Machine-learning estimates, not calculations

## PtTe (0001)/TlF3 (101) interface
ML-estimated r2SCAN+rVV10 results
remark: this method failed a lab check: work of separation
work of separation per unit area: 0.75 J m-2

## FeB (210)/VB2 (10-11) interface
ML-estimated r2SCAN+rVV10 results
work of separation per unit area: 3.52 J m-2

## PdGe (011)/Ag3Sn (100) interface
ML-estimated r2SCAN+rVV10 results
work of separation per unit area: 1.71 J m-2

## HoHg (110)/HoMg (100) interface
ML-estimated r2SCAN+rVV10 results
work of separation per unit area: 2.06 J m-2

## film of Nb (110) on MgSiN2 (100)
ML-estimated r2SCAN+rVV10 results
remark: this method failed its lab check
interface separation energy: 2.63 J m-2

## TbMg (110)/NiSi3P4 (102) interface
ML-estimated r2SCAN+rVV10 results
remark: this method failed a lab check: work of separation
work of separation per unit area: 2.48 J m-2

## Li(110) on Nb2O5(111) (B-type pentoxide structure)
ML-estimated r2SCAN+rVV10 results
remark: this method failed a lab check: a work of adhesion's change between two substrates
interface separation energy: 2.18 J m-2

## hexagonal NbN (10-10)/TaS3 (10-1) interface
ML-estimated r2SCAN+rVV10 results
work of separation per unit area: 0.43 J m-2